Surrogate-model predictions.

Compound	Symmetry	Method	Estimated absorption onset relative to the band gap [eV]
CaTiTeO5	C2/c	ML-r2SCAN+U shifted to the HSE06 gap	0.24
Sn3V(PO4)4	Pm	ML-r2SCAN+U shifted to the HSE06 gap	0.42
Na5TlSn3	P2_1/c	ML-r2SCAN shifted to the HSE06 gap	0.22
Li2YLaSe4	P2/m	ML-r2SCAN+rVV10 shifted to the HSE06 gap	0.81